Mg6ZrNi4Br24 (P-31m) by ML-r2SCAN+U+rVV10 (remark: without LO-TO splitting) → ω<sub>max</sub>(Γ) 308 cm^-1